# room-temperature ML-estimated Young's modulus for YFe3N
value = '230 GPa'